Neural-network predictions (not simulated directly).

ML-r2SCAN meta-GGA gives the (20-1) surface of ScLa2N2 (C2/m) a work function of 2.89 eV.
ML-DFT (PBEsol) gives the (0001) surface of ThGa3 (P63/mmc) a work function of 3.81 eV.
ML-r2SCAN+rVV10 predicts that the (111) surface of Mg6In3SbPdPt9 (P4mm) has a work function of 4.34 eV.
ML-r2SCAN meta-GGA predicts that the (101̄0) facet of Fe₄Pd₃Pt₂ (P3̄m1) has a work function of 4.63 eV.
ML-r2SCAN meta-GGA predicts that the (010) facet of Ta₆Ge₅ (Ibam) has a work function of 4.45 eV.
ML-r2SCAN meta-GGA predicts that the (0001) facet of Fe₂Te₃ (R3̄c) has a work function of 4.86 eV.
ML-r2SCAN meta-GGA gives the (211) facet of Ho₃Hf₄Ge₁₃ (Pm3̄n) a work function of 4.10 eV.
ML-r2SCAN meta-GGA predicts that the (121) facet of ScRh₃Si₂ (Imma) has a work function of 4.57 eV.
ML-r2SCAN meta-GGA predicts that the (010) facet of EuZnIn₂ (Cmcm) has a work function of 3.13 eV.
ML-r2SCAN+D4 predicts that the (112̄2) facet of VMo₃S₈ (P6̄m2) has a work function of 5.33 eV.
ML-r2SCAN meta-GGA predicts that the (221) facet of Sc₂MgSn₂ (P4/mbm) has a work function of 3.98 eV.
ML-r2SCAN meta-GGA predicts that the (100) facet of MnCuBe₆ (P4/mmm) has a work function of 4.79 eV.
ML-DFT (PBEsol) gives the (111) facet of PrAu₂Al₂ (P4/nmm) a work function of 3.95 eV.
ML-r2SCAN+D4 predicts that the (310) facet of La₃InB (Pm3̄m) has a work function of 2.69 eV.
ML-r2SCAN meta-GGA predicts that the (112̄2) facet of Zr₅Pd₆ (P6₃/mcm) has a work function of 3.83 eV.
ML-r2SCAN+rVV10 predicts that the (001) facet of LaAl₈Zn (C2/m) has a work function of 4.08 eV.